Machine-learning estimates (not simulated directly)

[ML-r²SCAN] Ba5V3O12I in P63/m: electron effective mass = 16.7 electron masses
[ML-r²SCAN] LaScP in P4/nmm, (101) surface: surface energy = 1.12 J/m²
[ML-r²SCAN] neodymium samarium protactinium oxide Nd2SmPa3O12 in Fddd: shear modulus = 79 GPa
[ML-r²SCAN+rVV10] tetragonal TiAl (110) grown on orthorhombic Si2N2O (010), fit 2 (remark: this method failed a lab check): work of separation = 2.45 J/m²